The ML-estimated band gap energy shown by Cu2.09Zn0.848Cd0.212Ge0.95Se4 is 1.46 eV. The ML-estimated E_g shown by K2CdS6Sn2 is 2.1 eV. Gd3GaS6 displays an ML-estimated total thermal conductivity of 0.0097 W/(cm K). Update: NaSr3SbO6 ML-estimated bandgap is 4.24 eV.